Estimates for ideal, clean interfaces

When rhombohedral MgAl₂Se₄(0001)/orthorhombic SrY₂O₄(100) is calculated with ML-estimated r2SCAN+rVV10, the work of separation is 0.28 J/m^2.
We ran ML-estimated r2SCAN+rVV10 on cubic TiRu(110)/orthorhombic SrSn(001) and found that its work of separation is 2 J/m^2.